Predictions of a model fitted to DFT for real and hypothetical materials (not simulated directly):

Task: estimate the ML-r2SCAN with hybrid band edges result for a-Si$_{0.8}$Dy$_{0.2}$O$_{1.9}$ deposited on ML MoTe$_2$ (remark: a learned potential made the glass; this method failed a lab check; 4f levels left out).
Answer: conduction band offset of Si$_{0.8}$Dy$_{0.2}$O$_{1.9}$ with respect to MoTe$_2$ 2.17 eV

Task: estimate the ML-r2SCAN meta-GGA result for a neutral Se vacancy defect in rhombohedral Ti$_2$AlNaSe$_6$ (R3) (Se-rich limit).
Answer: defect formation enthalpy ΔH$_f$ 2.15 eV

Task: estimate the ML-HSE06 hybrid DFT result for monoclinic In$_2$Pt$_2$Te$_5$ (P2/m).
Answer: estimated band gap E$_g$ 0.00 eV

Q: What does ML-r2SCAN+rVV10 with HSE06 band edges give for an orthorhombic TiSi(210) contact to tetragonal YPO$_4$(100), lattice match 2 (remark: this method failed a lab check)?
A: The Schottky barrier Φ$_n$ is 3.11 eV.

Task: estimate the ML-r2SCAN+rVV10 result for orthorhombic InGe$_2$As (Pmn2$_1$).
Answer: G 37.8 GPa

Task: estimate the ML-r2SCAN+rVV10 with HSE06 band edges result for substitutional O on the S site in orthorhombic BaTeS$_3$ (Pnma) (Δμ at the growth limit of lowest defect ΔH$_f$) (remark: further charges may be stable).
Answer: formation energy (E$_F$ = E$_g$/2) 0.67 eV

Task: estimate the ML-r2SCAN+rVV10 result for ML GeS on a NbSe$_2$ electrode.
Answer: rigid work of separation 0.34 J m-2

Q: What does ML-r2SCAN+rVV10 give for the (11$\bar{3}$) surface of double perovskite NbYbSr$_2$O$_6$?
A: The VBM depth below vacuum is 5.45 eV.

Task: estimate the ML-r2SCAN+rVV10 with HSE06 band edges result for orthorhombic SiSe$_2$(110) on top of cubic SrO(100).
Answer: valence band offset of SiSe$_2$ with respect to SrO -1.17 eV

Q: What does ML-r2SCAN+rVV10 give for amorphous Te$_{20.5}$Ta$_{11}$O$_{68.5}$ (remark: a learned potential made the glass)?
A: The mass density ρ$_m$ is 6.23 g/cm^3.

Task: estimate the ML-r2SCAN+rVV10 result for amorphous Cu64Ta36 oxide (remark: a learned potential made the glass).
Answer: energy of formation from the elements -2.11 eV/atom

Q: What does ML-r2SCAN+rVV10 with HSE06 band edges give for Ba vacancy in BaLi2SnSeS3 (P1) (in the growth that favours it most) (remark: further charges may be stable)?
A: The formation energy (E$_F$ = E$_g$/2) is 1.24 eV.